Estimates for ideal, clean interfaces

CrB(111) on top of YSi(010) | ML-estimated r2SCAN+rVV10 | interfacial work of separation 2.5 J/m2
I4/mcm Nb5Si3(100) on P4/mbm KAlF4(001) | ML-estimated r2SCAN+rVV10 (remark: this method failed a lab check: work of separation) | interfacial work of separation 0.53 J/m2